ML estimates for materials that may not exist:

Calculations on GaAl7Si4S4 (I-42d) with ML-hybrid DFT (HSE06) yield a predicted bandgap energy of 1.6 eV.

Calculations on Sm2GeO5 (P2/m) with ML-DFT (r2SCAN) yield a modulus of rigidity of 54 GPa.